Estimates for ideal, clean interfaces

## scandium diboride (112̄0) [P6/mmm]/thulium(101̄0) [P6₃/mmc]
estimated r²SCAN+rVV10 results
W_sep: 3.9 J m⁻²

## HfSiS(001) [P4/nmm]/germanium(100) [Fd3̄m]
estimated r²SCAN+rVV10 results
remark: this method failed a lab check: work of separation
W_sep: 0.8 J m⁻²

## lanthanum oxychloride (001)–rhodium(001) interface
estimated r²SCAN+rVV10 results
remark: this method failed a lab check: a work of adhesion's change between two substrates
W_sep: 0.9 J m⁻²

## Ce(111) on W5Si3(101) (W5Si3 structure)
estimated r²SCAN+rVV10 results
remark: this method has passed no lab check, and failed one on pairs that react
W_sep: 3.4 J m⁻²

## platinum(110) [Fm3̄m]/indium fluoride (011̄2) [R3̄c]
estimated r²SCAN+rVV10 results
remark: this method failed a lab check: work of separation
W_sep: 0.9 J m⁻²

## scandium trialuminide (110) [Pm3̄m]/copper(I) sulfide (101) [P4₃2₁2]
estimated r²SCAN+rVV10 results
remark: this method failed a lab check: work of separation
W_sep: 2 J m⁻²

## calcium molybdate (001)–titanium(0001) interface
estimated r²SCAN+rVV10 results
remark: this method failed a lab check: a work of adhesion's change between two substrates
W_sep: 3.2 J m⁻²

## ruthenium aluminide (100) [Pm3̄m]/Ta₄N₅(100) [I4/m]
estimated r²SCAN+rVV10 results
W_sep: 4.7 J m⁻²

## Gd₂BiO₂(103) [I4/mmm]/titanium(0001) [P6₃/mmc]
estimated r²SCAN+rVV10 results
W_sep: 2.9 J m⁻²

## Ibam V6Si5(011) on P42/mnm TiO2(110)
estimated r²SCAN+rVV10 results
remark: this method failed a lab check: work of separation
W_sep: 1.6 J m⁻²

## N-terminated tungsten carbide-type tantalum nitride (0001)–CuAu(101) interface
estimated r²SCAN+rVV10 results
remark: this method has passed no lab check, and failed one on pairs that react
W_sep: 2.1 J m⁻²

## lead(100) [Fm3̄m]/magnesium aluminate (100) [Fd3̄m]
estimated r²SCAN+rVV10 results
remark: this method failed a lab check: work of separation
W_sep: 0.8 J m⁻²

## molybdenum digermanide (001) [Pnma]/sodium chloride (110) [Fm3̄m]
estimated r²SCAN+rVV10 results
remark: this method failed a lab check: work of separation
W_sep: 0.5 J m⁻²

## dinickel germanide (100) [Pnma]/CaGeN₂(110) [I4̄2d]
estimated r²SCAN+rVV10 results
remark: this method failed a lab check: work of separation
W_sep: 1.9 J m⁻²

## Cmcm Hf3AlN(010) on P-6m2 TaN(11-20)
estimated r²SCAN+rVV10 results
W_sep: 4 J m⁻²

## zinc metatitanate (0001)–vanadium(110) interface
estimated r²SCAN+rVV10 results
remark: this method failed a lab check: a work of adhesion's change between two substrates
W_sep: 2.1 J m⁻²